Approximate values from a learned model for known or invented materials

When Nb2S5 (C2) is calculated with ML-HSE, the n is 2.99. We ran ML-r²SCAN+rVV10 with HSE06 band edges on v(Te) in tetragonal Zn3BeTe4 (I-42m) (growth conditions giving the lowest defect formation energy) (remark: further charges may be stable) and found that its energy of formation for net charge +2 with the electron chemical potential at the VBM is 1.27 eV.